These calculated values have been blurred a little, so none is exact

HfO2 (space group Pca21), Ta on Hf's site next to interstitial H
functional: approximate DFT-HSE06
remark: some electrons of Ta_Hf–H_i(-5) may be the host's own
trap level Et − Ev (-3/-5): 5.94 eV